Al3AsSb2Y10 [P-62m, no. 189]
functional: ML-DFT (r2SCAN)
ħω_p: 1.55 eV

Ca8GePt3 [R-3m, no. 166]
functional: ML-r2SCAN+rVV10
ħω_p: 2.42 eV

AuNbPdTa7Zr4 [R3m, no. 160]
functional: ML-DFT (r2SCAN)
ħω_p: 3.29 eV

Fe6Mo3VW2 [P4, no. 75]
functional: ML-DFT (r2SCAN)
ħω_p: 3.30 eV